Approximate values: calculated results with some random noise added.

The value we adopt for the approximate r2SCAN+rVV10 work of separation per unit area of trigonal CaMg2Bi2 (0001) with a tetragonal TaP (001) overlayer (remark: this method failed a lab check: work of separation) is 2.66 J/m^2.
For C replacing As at the interface between Al0.5Ga0.5As and the GaAs(001) substrate (impurity sheet density 1.56×10¹⁴ cm⁻²), the total energy with the impurity replacing As in the first atomic layer of GaAs minus that with it at the main interface site at the approximate HSE06 level of theory is about 0.17 eV.
Applied to tin substituted for germanium or silicon at the interface of Si0.75Ge0.25 grown on Si(001) (impurity sheet density 1.69×10¹⁴ cm⁻²) (remark: the alloy is an ordered stand-in), approximate HSE06 gives the energy for Si-site substitution in the third atomic layer of Si with respect to the main interfacial site as about 0.04 eV.
Density functional theory with approximate r2SCAN puts the metastable acceptor level (0/−1) above E_v for the point defect C_O in monoclinic zirconia (P21/c, monoclinic) at about 1.8 eV.
The unrelaxed W_sep obtained with approximate r2SCAN for a Fe3Lu/amorphous SiO2 gate stack (remark: a learned potential made the glass) is 2.67 J/m^2.
At the approximate HSE06 level, the E_bind (positive if bound) for neutral defects for the (S_N + S_N) complex in boron nitride (BN) (F-43m, cubic) is about 0.45 eV.
Checked the approximate HSE06 donor level (+1/0) above E_v for the (V_O + H_i) complex in rutile titanium dioxide (P42/mnm, tetragonal) (remark: sensitive to the host's soft mode; the atom fills the vacancy) and got about 3.51 eV.
As for Ca5Si3/Si (111), with Zn segregated at the interface (remark: this method failed its lab check), the n-type SBH with approximate r2SCAN with HSE06 band edges comes out at 1.1 eV.
In the approximate HSE06 description of Au on Si's site next to Te on Si's site in diamond cubic Si (Fd-3m) (remark: at or just beyond a band edge in HSE06), the double donor level (+2/+1) above E_v is 0.27 eV.
